ML-r²SCAN+rVV10 predicts that amorphous Si52Al48 oxynitride with 11% N (remark: a learned potential made the glass) has a Young's modulus of elasticity of 114 GPa. ML-r2SCAN meta-GGA predicts that Al5Ag13 [Pm] has a shear modulus μ of 33.2 GPa. ML-r2SCAN meta-GGA predicts that the Zr2NaN3 (0001) surface [P-3m1] has an E_vac − E_VBM of 1.54 eV. ML-r²SCAN+rVV10 predicts that In2Mg3Cl8 [C2/m] has an electron effective mass of 1.09 m_0. ML-HSE06 hybrid DFT gives amorphous Ti0.66Si0.34O2 (remark: a learned potential made the glass) a predicted gap with tail states of 4.17 eV. ML-r2SCAN meta-GGA gives Sn3CuSc2 [P6_3/mmc] a shear modulus μ of 34.3 GPa. ML-r²SCAN+rVV10 with HSE06 band edges gives C2/m NbSb2(20-1) on P63mc AlN(10-10) (remark: this method failed a lab check) a ΦBn of 2.78 eV. ML-HSE06+SOC predicts that the interface of AlAs0.4375Sb0.5625 with Zn0.3125Mg0.6875Se0.4375Te0.5625 on InAs(110) (remark: this method failed a lab check) has an Ec(Zn0.3125Mg0.6875Se0.4375Te0.5625) - Ec(AlAs0.4375Sb0.5625) of -0.06 eV.